All results below come from a machine-learned surrogate that estimates what the named method would give; none is a calculation or measurement. Some random noise has been added.

Turning to the vacancy-centred Sb4V cluster in Ge with a single Al interstitial attached, the ML-estimated HSE06 attachment energy (one extra neutral interstitial joining a neutral cluster, positive if bound) amounts to about 2.85 eV.
For Si substituting for P with a single C atom replacing In as its nearest neighbour in InP (F-43m), the neutral-state binding energy expected from ML-estimated HSE06 is 1.91 eV.
Based on ML-estimated HSE06, the neutral complex binding energy for a pair of adjacent defects in monolayer MoSe2 comprising the As_Se substitutional defect and a single C atom replacing Mo is estimated at 1.89 eV.
Here the work of separation after relaxation for Cr(110)/VC(110) (rock salt structure) with a sheet density of 9.6e14 N atoms per cm² between film and substrate (remark: this method has passed no lab check, and failed one on pairs that react) is given by ML-estimated r2SCAN+rVV10 as 3.02 J/m².
Note on a single Ag interstitial at the Si(001) face beneath a layer of amorphous TaYO4 (remark: an idealized interface; a learned potential made the glass): segregation energy (negative when the best interface site is more stable than a site inside the semiconductor) with ML-estimated r2SCAN is -1.8 eV.
In ML-estimated r2SCAN, the interfacial work of separation associated with a film of Co(0001) on WO3(001) (monoclinic tungsten trioxide structure) with F impurities at 3.7e14 cm⁻² at the interface (remark: not checked against measurements) is about 0.98 J/m².
With exchange and correlation described by ML-estimated HSE06, the pairing energy (isolated neutral defects minus neutral pair, positive if bound) for the nearest-neighbour configuration of Pd at an interstitial site and N occupying one As site in zinc-blende AlAs is 0.9 eV.
The ML-estimated r2SCAN+rVV10 work of separation for an interface holding S at 7.0 atoms per nm² between Pd(111) and rock salt-type BaO(001) (remark: this method failed a lab check: a work of adhesion's change between two substrates) is about 0.9 J/m².
Turning to the Al_Si substitutional defect at the buried interface of BaGe (relaxed from COD 2311050)-covered Si(111) (remark: an idealized interface), the ML-estimated r2SCAN segregation energy per dopant atom amounts to -1.38 eV.
When the Sn(100)-on-HfO2(001) (baddeleyite structure) interface carrying 9.5 Zr atoms per square nanometre (remark: this method failed a lab check: a work of adhesion's change between two substrates) is treated with ML-estimated r2SCAN+rVV10, the relaxed film-substrate work of separation is about 2.51 J/m2.
With the ML-estimated HSE06 functional, the neutral-pair binding energy for the 1NN complex of S substituting for Te with Cl at an interstitial site in zinc-blende ZnTe works out to 0.5 eV.
The table lists the ML-estimated HSE06 capture energy (drop in energy on adding one neutral interstitial to the neutral cluster) for a single Be2V defect in silicon with one Cu atom in an interstitial position attached as 2.6 eV.
We report the ML-estimated r2SCAN+rVV10 relaxed separation work for X2 oxyorthosilicate-type Y2SiO5(-111) covered first with B at an areal density of 9.2 nm^-2 and then with W(110) (remark: this method failed a lab check: a work of adhesion's change between two substrates) as about 1.70 J/m².
